Estimates for ideal, clean interfaces

{"formula": "hexagonal Tc(0001)/orthorhombic HfSi2(001) junction", "xc": "ML-predicted r2SCAN+rVV10", "work per unit area to separate the interface into two free surfaces [J m⁻²]": 4.35}
{"formula": "Ti(0001) in contact with AlN(11−20)", "xc": "ML-predicted r2SCAN+rVV10", "remark": "this method failed its lab check", "reversible work per unit area to separate the interface into two free surfaces [J m⁻²]": 2.95}
{"formula": "cubic Na(100)/tetragonal V8N(100) junction", "xc": "ML-predicted r2SCAN+rVV10", "work per unit area to separate the interface into two free surfaces [J m⁻²]": 1.34}
{"formula": "rhombohedral Bi(0001)/tetragonal RuO2(100) junction", "xc": "ML-predicted r2SCAN+rVV10", "work per unit area to separate the interface into two free surfaces [J m⁻²]": 0.63}
{"formula": "TiSi2(010) [Cmcm]/tetragonal PtS(110) junction", "xc": "ML-predicted r2SCAN+rVV10", "remark": "this method failed a lab check: work of separation", "work per unit area to separate the interface into two free surfaces [J m⁻²]": 2.9}
{"formula": "tetragonal Hf3Ge(100)/tetragonal Sr4P2O(001) junction", "xc": "ML-predicted r2SCAN+rVV10", "remark": "this method failed a lab check: work of separation", "work per unit area to separate the interface into two free surfaces [J m⁻²]": 1.55}
{"formula": "orthorhombic Cu3Al(021)/monoclinic NdPO4(010) junction", "xc": "ML-predicted r2SCAN+rVV10", "remark": "this method failed a lab check: work of separation", "work per unit area to separate the interface into two free surfaces [J m⁻²]": 0.74}
{"formula": "Ibam Ti6Ge5(011) on Pm-3m CoGa(110)", "xc": "ML-predicted r2SCAN+rVV10", "work per unit area to separate the interface into two free surfaces [J m⁻²]": 3.24}
{"formula": "Pm-3m BaNbO3(110) on Pnnm FeSe2(101)", "xc": "ML-predicted r2SCAN+rVV10", "remark": "this method failed a lab check: work of separation", "work per unit area to separate the interface into two free surfaces [J m⁻²]": 1.2}
{"formula": "tetragonal NbAs(001)/monoclinic LiTa3O8(010) junction", "xc": "ML-predicted r2SCAN+rVV10", "remark": "this method failed a lab check: work of separation", "work per unit area to separate the interface into two free surfaces [J m⁻²]": 3}
{"formula": "CoAl(110) in contact with WC-ended W2C(110)", "xc": "ML-predicted r2SCAN+rVV10", "remark": "this method has passed no lab check, and failed one on pairs that react", "reversible work per unit area to separate the interface into two free surfaces [J m⁻²]": 3.8}
{"formula": "cubic LiF(100)/orthorhombic Sr3P4(100) junction", "xc": "ML-predicted r2SCAN+rVV10", "work per unit area to separate the interface into two free surfaces [J m⁻²]": 0.24}